According to ML-r2SCAN meta-GGA, Ca4Al6WO16 (I-4) has a hole effective mass of 9.9 m_e. According to ML-r²SCAN+rVV10, bismuth indium tin bromide (BiInSnBr6) (P-31c) has a hole effective mass of 0.53 m_e. At the ML-r2SCAN meta-GGA level, PrSc3(BO3)4 (C2/c) shows a hole effective mass of 3.3 m_e. According to ML-r²SCAN+U, Mn3V4Co3Ge6O24 (P-1) has a hole effective mass of 14.2 m_e. At the ML-r²SCAN+rVV10 level, C9H7Ag2NO (P-1) shows a hole effective mass of 3.5 m_e. According to ML-r2SCAN meta-GGA, radium lanthanum iron oxide (RaLaFe2O5) (Pbam) has a hole effective mass of 10.3 m_e. At the ML-r²SCAN+U level, manganese indium gallium oxide (MnIn2GaO6) (P-6m2) shows a hole effective mass of 3.8 m_e. According to ML-r²SCAN, averaged at 300 K, over all directions, HoB3O6 (R-3) has a ⟨mh*⟩ of 3.4 m_e. According to ML-r²SCAN+rVV10, ordered GeTe1.5S0.5 (Cm) has a hole effective mass of 0.80 m_e. At the ML-r2SCAN meta-GGA level, calcium cobalt aluminum oxide (CaCoAlO4) (Pnma) shows a hole effective mass of 5.6 m_e. At the ML-r2SCAN meta-GGA level, YTlIn2SnF12 (P-1) shows a hole effective mass of 4.0 m_e. At the ML-r²SCAN+rVV10 level, FrKCeTe3 (P-1) shows a hole effective mass of 3.4 m_e. According to ML-r²SCAN+rVV10, Mg2Cd2Te3Se (Cm) has a hole effective mass of 0.72 m_e. According to ML-r²SCAN+U, Be2FeMo5Pb3O15 (P-1) has a hole effective mass of 8.0 m_e. At the ML-HSE06 hybrid DFT level, Ba3NiIrO6 (R-3c) shows a hole effective mass of 2.66 m_e. According to ML-r²SCAN+rVV10, Cs2RuBr5Cl (I4mm) has a hole effective mass of 3.5 m_e.